{"compound": "Mo₃O₁₀Pb", "space_group": "P2₁/c, No. 14", "method": "ML-r²SCAN+U", "electronic permittivity": 5.1}
{"compound": "AgInSnTe₄", "space_group": "I-4, No. 82", "method": "ML-DFT-HSE06", "electronic permittivity": 10}
{"compound": "GaIn₃K₄P₄", "space_group": "Pm, No. 6", "method": "ML-r²SCAN and r²SCAN+rVV10", "electronic permittivity": 7.7}
{"compound": "Ca7MgGe16S40", "space_group": "Cmce", "method": "ML-DFT-HSE06", "electronic permittivity": 4.8}
{"compound": "Ca₅Hf₂S₁₂Zn₃", "space_group": "Imm2, No. 44", "method": "ML-DFT-r2SCAN", "electronic permittivity by r2SCAN": 5.8}
{"compound": "La₃NbO₇", "space_group": "C222₁, No. 20", "method": "ML-DFT-HSE06", "electronic permittivity": 4.3}
{"compound": "AuHfNaO₃", "space_group": "P2₁/m, No. 11", "method": "ML-DFT-HSE06", "electronic permittivity": 4.2}
{"compound": "CdMgO₂", "space_group": "P4/mmm, No. 123", "method": "ML-r²SCANh", "electronic permittivity": 4.1}
{"compound": "α-F₄OU", "method": "ML-DFT-r2SCAN", "electronic permittivity": 2.6}
{"compound": "Ag₂F₈Zr", "space_group": "C2/m, No. 12", "method": "ML-r²SCAN and HSE06", "electronic permittivity": 2.8}
{"compound": "O₈SiZr₃", "space_group": "P3₂21, No. 154", "method": "ML-DFT-HSE06", "electronic permittivity": 4.2}
{"compound": "InO₆SbSn", "space_group": "P4₂nm, No. 102", "method": "ML-DFT-r2SCAN", "electronic permittivity by r2SCAN": 4.2}
{"compound": "MoNbO₄", "space_group": "P2₁2₁2, No. 18", "method": "ML-DFT-r2SCAN", "electronic permittivity by r2SCAN": 9}
{"compound": "Cd₃Li₂Si₂", "space_group": "P222₁, No. 17", "method": "ML-r²SCANh", "electronic permittivity": 19}
{"compound": "Li₄O₆RuTc", "space_group": "C2, No. 5", "method": "ML-DFT-r2SCAN", "electronic permittivity by r2SCAN": 6.3}
{"compound": "Cr₂FeO₃Se", "space_group": "P3₂21, No. 154", "method": "ML-DFT-HSE06", "electronic permittivity": 6.9}